Estimated by a model fitted to DFT

compound & functional & remark & interfacial work of separation [J/m2] \\
\hline
body-centered cubic Mo(110) deposited on high-temperature hexagonal BaAl₂O₄(0001) & ML-r2SCAN+rVV10 & this method failed a lab check: work of separation & 1.8 \\
orthorhombic IrSi(010) deposited on tetragonal Ta₂Si(101) & ML-r2SCAN+rVV10 & - & 4.15 \\
fcc Cu(111) deposited on cubic SrF₂(111) & ML-r2SCAN+rVV10 & this method failed a lab check: work of separation & 0.44 \\
orthorhombic Zr₂Se(110) deposited on trigonal Zr₅Te₆(112̄0) & ML-r2SCAN+rVV10 & - & 2.28 \\
P42/mnm CoGa3(111) on F-43m InAs(111)A & ML-r2SCAN+rVV10 & this method failed a lab check: work of separation & 1.68 \\
P-43m Cu3NbS4(100) on I-42m Cu2HgGeS4(001) & ML-r2SCAN+rVV10 & - & 0.98 \\
cubic LaTe(100) deposited on cubic MgPd(110) & ML-r2SCAN+rVV10 & - & 1.44 \\
cubic Ba₃SnO(100) deposited on MgCu2-type NdPt₂(100) & ML-r2SCAN+rVV10 & - & 2.38 \\
orthorhombic AgCuS(110) deposited on cubic BaO(100) & ML-r2SCAN+rVV10 & - & 1.09 \\
hexagonal Mg(0001) deposited on pyrite-type PdAs₂(111) & ML-r2SCAN+rVV10 & - & 2 \\
tetragonal CoPt(100) deposited on cubic LaPd₃(100) & ML-r2SCAN+rVV10 & - & 3.72 \\
cubic TaIr₃(111) deposited on monoclinic Te₂O₅(100) & ML-r2SCAN+rVV10 & this method failed a lab check: work of separation & 2.76 \\
trigonal Co₂AlSi₂(112̄0) deposited on hexagonal VP(101̄0) & ML-r2SCAN+rVV10 & - & 2.63 \\
monoclinic CuAl(001) deposited on rhombohedral Sb(0001) & ML-r2SCAN+rVV10 & - & 1.18 \\
hexagonal Ho(0001) deposited on cubic Cu₃Au(100) & ML-r2SCAN+rVV10 & - & 3.34 \\
P6/mmm YGa2(11-20) on Pm-3m RuAl(100) & ML-r2SCAN+rVV10 & - & 4.68 \\